## RuGaF6 in No. 148
ML-r²SCAN results
hole mass: 21.4 m_e

## LaBi2O3N in P21/m
ML-r²SCAN+rVV10 results
hole mass: 1.65 m_e

## NbAsP2N2F10 in No. 9
ML-r²SCAN+rVV10 results
hole mass: 16.1 m_e

## Y2SeSI2 in No. 62
ML-r²SCAN+rVV10 results
hole mass: 1.03 m_e